ML estimates for materials that may not exist.

We ran ML-r2SCAN on Cu15Zn4Si (P3m1) and found that its bulk modulus is 151 GPa.
We ran ML-r²SCAN+rVV10 with HSE06 band edges on a XeF2(101) (I4/mmm)/SrZrO3(100) (Pm-3m) junction, fit 4 and found that its valence offset (film less substrate) is -2.04 eV.
We ran ML-r2SCAN on InSn3Pd4Pt12 (C2/m) and found that its plasma frequency is 3.15 eV.
When Ca2NiWO6 (Fm-3m) is calculated with ML-r²SCAN+U, the hole mass is 2.15 m_e.
We ran ML-r2SCAN on Cu6RhO8(010) (Immm) and found that its surface energy is 0.97 J/m2.
When Ca2CrAlTe5 (Cmc21) (at 300 K) is calculated with ML-r2SCAN, the isotopically pure lattice thermal conductivity is 0.97 W/(m K).
We ran ML-r²SCAN+rVV10 on the TaC(100) (Fm-3m)/Si3N4(10-10) (P31c) interface (remark: this method failed a lab check) and found that its work of separation is 1.99 J/m².
When RuAl(110) deposited on Ca-terminated CaSnO3(010) is calculated with ML-r²SCAN+rVV10 with HSE06 band edges, the electron barrier is 0.41 eV.